These calculated values have been blurred a little, so none is exact.

For the B_Al–N_i complex in wurtzite aluminum nitride, the (1+/0) donor level below the conduction band expected from approximate HSE06 is 3.9 eV.
This section concerns interstitial O next to interstitial O in beta-Ga2O3 (C2/m), whose (2+/0) transition level below the conduction band in approximate HSE06 is 2.75 eV.
Density functional theory with approximate HSE06 puts the (2+/0) transition level below the conduction band for the Mg_Cu–Mg_Cu complex in Cu2O (cuprous oxide) (Pn-3m) (remark: the host may rearrange around Mg_Cu–Mg_Cu(0)) at about 1.4 eV.
The approximate HSE06 prediction for the (0/2-) transition level below the conduction band of the O_i–O_i complex in monoclinic zirconia (P2_1/c) (remark: O_i–O_i(0) is lower with its parts further apart) is 2.79 eV.
The predicted (1+/0) donor level below the conduction band for the Al_Zr–Si_Zr complex in m-zirconia (remark: the host may rearrange around Al_Zr–Si_Zr(+1)), using approximate HSE06, is about 4.36 eV.
The approximate HSE06 functional places the (0/1-) acceptor level below the conduction band for the Hf_Al–La_Al complex in sapphire (alumina) at about 0.9 eV.
The (0/1-) acceptor level below the conduction band for a vacancy of O next to a vacancy of O in Si2N2O (Cmc21), according to approximate HSE06, is 0.7 eV.
For reference, the approximate HSE06 (2+/0) transition level below the conduction band for the Zn_Ga–Ga_i complex in wurtzite gallium nitride (remark: Zn_Ga–Ga_i(+2) has rearranged away from the named sites; Zn_Ga–Ga_i(0) has rearranged away from the named sites) is -0.42 eV.
Here the (5+/3+) transition level below the conduction band for the N_O–Ti_Hf complex in ferroelectric orthorhombic hafnium oxide (remark: the host may rearrange around N_O–Ti_Hf(+5)) is given by approximate HSE06 as 4.8 eV.
